Estimates, from a fitted model

Columns: ML-estimated incompressibility [gigapascals]; ML-estimated thermal conductivity λ [W/(m K)]; ML-estimated Young's modulus [GPa]
NiPBrO$_{4}$ (space group Pnma): 68 3.11 107
LaEuTaNO$_{7}$: 127 2.06 140
Rb$_{3}$ZrF$_{7}$: 26.6 0.82 36.0
F$_{2}$: 4.01 2.33 8.9
cesium ozonide: 15.9 0.85 16.8
Ba$_{2}$Na$_{1.5}$YCu$_{1.5}$O$_{6.85}$: 83 1.92 112
YBiB$_{4}$O$_{9}$: 83 2.36 121
Mg$_{0.49}$Fe$_{0.1449}$Mn$_{0.3381}$Ti$_{0.027}$O: 151 4.81 186
CaBa2P2: 36.2 1.33 49.4
Ta$_{2}$Se$_{0.98}$Tm$_{0.02}$: 90 7.3 128
scandium trihydride: 89 12.3 142
BaP: 37.3 1.77 51
BeIn2S4: 62 3.09 66
Na$_{3}$Ni$_{2}$VO$_{6}$: 92 2.91 118
CdZn(SiO$_{3}$)$_{2}$ (space group C2/c): 113 3.85 147
Fe$_{0.95}$Mn$_{0.045}$Co$_{0.0003}$Mg$_{0.0047}$CO$_{3}$: 118 4.22 113
YWN3 (space group P21/m): 93 7.6 130
ZnFeAsF: 82 2.88 90
KSb3: 15.8 1.22 23.7
ZnCuO$_{2}$: 125 6.4 119
NSn$_{2}$: 56 15.1 75
Ce$_{4}$Mn$_{3}$H$_{3}$O$_{12}$: 115 2.67 136
Cr3Zn(OH)6Cl2: 42.7 2.12 63
W$_{3}$Ni$_{3}$N: 341 7.8 361
BF5Zn: 27.2 2.20 44.3
Fe$_{0.01}$Au$_{0.99}$Br: 14.9 0.88 10.6
HfZrNbPd: 136 18.8 119
SiAu$_{4}$C$_{4}$: 72 8.1 69
Mg$_{6}$As$_{2}$S$_{8}$Se: 48.5 1.50 65
ZrN$_{1.1305}$O$_{0.1995}$: 220 6.2 296
KSc(SO$_{4}$)$_{2}$: 29.6 3.01 56
H$_{0.2}$C$_{1.8}$N$_{3}$: 16.8 8.0 21.3